Estimated by a model fitted to DFT

## film of Ti(0001) [P6₃/mmc] on IrO₂(101) [P4₂/mnm]
surrogate r2SCAN+rVV10 results
W_sep: 7.02 J/m^2

## film of CuAu(101) [P4/mmm] on ZnWO₄(110) [P2/c]
surrogate r2SCAN+rVV10 results
remark: this method failed a lab check: work of separation
W_sep: 0.97 J/m^2

## film of TaRu(101) [P4/mmm] on YSi₂(001) [I4₁/amd]
surrogate r2SCAN+rVV10 results
W_sep: 3.51 J/m^2

## film of ZnRh₂O₄(100) [Fd3̄m] on CsF(100) [Fm3̄m]
surrogate r2SCAN+rVV10 results
W_sep: 1.13 J/m^2

## film of CrB(111) [Cmcm] on SrZn₂P₂(101̄1) [P3̄m1]
surrogate r2SCAN+rVV10 results
remark: this method failed a lab check: work of separation
W_sep: 1.7 J/m^2

## film of TiN(001) on ZrO₂(110) (polar orthorhombic hafnia structure)
surrogate r2SCAN+rVV10 results
remark: this method failed a lab check: a work of adhesion's change between two substrates
W_sep: 1.32 J/m^2

## P63/mmc Mg(10-11) on Pm-3n Nb3Sn(111)
surrogate r2SCAN+rVV10 results
W_sep: 2.25 J/m^2

## film of Ti₅Si₄(100) [P4₁2₁2] on Mg(0001) [P6₃/mmc]
surrogate r2SCAN+rVV10 results
W_sep: 1.88 J/m^2

## film of Al(111) [Fm3̄m] on LaAlO₃(0001) [R3̄c]
surrogate r2SCAN+rVV10 results
remark: this method failed a lab check: work of separation
W_sep: 1.34 J/m^2

## film of CuAu(101) on PtSi(210) (MnP type)
surrogate r2SCAN+rVV10 results
remark: this method has passed no lab check, and failed one on pairs that react
W_sep: 2.36 J/m^2

## film of VRh₃(110) [Pm3̄m] on SrCaSn(100) [Pnma]
surrogate r2SCAN+rVV10 results
remark: this method failed a lab check: work of separation
W_sep: 2.7 J/m^2

## film of In(101) [I4/mmm] on ZrNi₃(0001) [P6₃/mmc]
surrogate r2SCAN+rVV10 results
W_sep: 2.81 J/m^2

## film of Pt₂Ge(101̄0) [P6̄2m] on In(110) [I4/mmm]
surrogate r2SCAN+rVV10 results
W_sep: 2.35 J/m^2

## film of La₂O₃(0001) [P3̄m1] on BaPdS₂(010) [Cmcm]
surrogate r2SCAN+rVV10 results
W_sep: 0.66 J/m^2

## film of LiAlGe(110) [F4̄3m] on As₂S₃(010) [P2₁/c]
surrogate r2SCAN+rVV10 results
W_sep: 0.8 J/m^2

## film of Nb₄AlC₃(0001) [P6₃/mmc] on Ta(110) [Im3̄m]
surrogate r2SCAN+rVV10 results
W_sep: 5.18 J/m^2

## P-43m Cu3VS4(100) on Pa-3 SrN2O6(100)
surrogate r2SCAN+rVV10 results
W_sep: 0.45 J/m^2

## film of Ti₃O(0001) [P3̄1c] on YCu₅(0001) [P6/mmm]
surrogate r2SCAN+rVV10 results
W_sep: 4.35 J/m^2

## film of CaTe(100) [Fm3̄m] on GeAsSe(001) [Pnna]
surrogate r2SCAN+rVV10 results
W_sep: 0.28 J/m^2

## film of Mo₃Si(100) [Pm3̄n] on HoMg(110) [Pm3̄m]
surrogate r2SCAN+rVV10 results
W_sep: 3.06 J/m^2

## C2/c YNbO4(010) on Pnma Ca2Sn(001)
surrogate r2SCAN+rVV10 results
W_sep: 1.04 J/m^2

## film of CuAl(112̄) [C2/m] on V₂AlC(101̄0) [P6₃/mmc]
surrogate r2SCAN+rVV10 results
W_sep: 2.62 J/m^2

## P63/mmc PdTe(10-10) on Fm-3m Rb2SnCl6(110)
surrogate r2SCAN+rVV10 results
remark: this method failed a lab check: work of separation
W_sep: 0.2 J/m^2

## P-6m2 WC(10-11) on R-3m TlBiTe2(0001)
surrogate r2SCAN+rVV10 results
remark: this method failed a lab check: work of separation
W_sep: 1.44 J/m^2